A fitted model's guesses (not simulated directly):

We ran ML-r2SCAN+rVV10 with HSE06 band edges on CuTe(001) deposited on WO3(001) (remark: this method failed a lab check) and found that its electron barrier is -0.29 eV.
We ran ML-r2SCAN+rVV10 with HSE06 band edges on Ru(10-11) deposited on KBr(100) (remark: this method failed a lab check) and found that its electron barrier is 1.71 eV.
When PtCoO2(01-12) deposited on NaH(100) is calculated with ML-r2SCAN+rVV10 with HSE06 band edges (remark: this method failed a lab check), the electron barrier is 2.48 eV.
When LaSn3(110) deposited on HfSiO4(101), lattice match 3 is calculated with ML-r2SCAN+rVV10 with HSE06 band edges (remark: this method failed a lab check), the electron barrier is 2.73 eV.
We ran ML-r2SCAN+rVV10 with HSE06 band edges on Mo(100) deposited on InGaSb2(100) [zincblende (110)] (remark: this method failed a lab check) and found that its electron barrier is 0.02 eV.
When Nb4O5(100) deposited on 4H SiC(10-10) is calculated with ML-r2SCAN+rVV10 with HSE06 band edges (remark: this method failed a lab check), the electron barrier is 1.60 eV.
We ran ML-r2SCAN+rVV10 with HSE06 band edges on NiSi(111) deposited on Mg3P2(110) (remark: this method failed a lab check) and found that its electron barrier is 0.54 eV.
We ran ML-r2SCAN+rVV10 with HSE06 band edges on Ni3Se2(11-20) deposited on SiGe(110) (remark: this method failed a lab check) and found that its electron barrier is 0.81 eV.
When monoclinic MoO2(010) deposited on Ba3TiS5(001) is calculated with ML-r2SCAN+rVV10 with HSE06 band edges (remark: this method failed a lab check), the electron barrier is 1.16 eV.
We ran ML-r2SCAN+rVV10 with HSE06 band edges on TaSb2(001) deposited on SrSb2O6(10-11) (remark: this method failed a lab check) and found that its electron barrier is 0.47 eV.
We ran ML-r2SCAN+rVV10 with HSE06 band edges on YIr2(111) deposited on La2Te3(0001) (R-3m) (remark: this method failed a lab check) and found that its electron barrier is 0.27 eV.
When SrSn2As2(0001) deposited on CuAlS2(110) is calculated with ML-r2SCAN+rVV10 with HSE06 band edges (remark: this method failed a lab check), the electron barrier is 1.51 eV.
When P213 PtAl(100) on P-4m2 CdZnTe2(112) [zincblende (110)] is calculated with ML-r2SCAN+rVV10 with HSE06 band edges (remark: this method failed a lab check), the electron barrier is 0.83 eV.
When ScSb(100) deposited on hexagonal BN(0001), lattice match 2 is calculated with ML-r2SCAN+rVV10 with HSE06 band edges (remark: this method failed a lab check), the electron barrier is 2.79 eV.
We ran ML-r2SCAN+rVV10 with HSE06 band edges on Pm-3m LaPd3(110) on Ama2 Sr2GeSe4(010) (remark: this method failed a lab check) and found that its electron barrier is 0.73 eV.
We ran ML-r2SCAN+rVV10 with HSE06 band edges on TiN(100) deposited on BaSnF6(11-20) (remark: this method failed a lab check) and found that its electron barrier is 0.59 eV.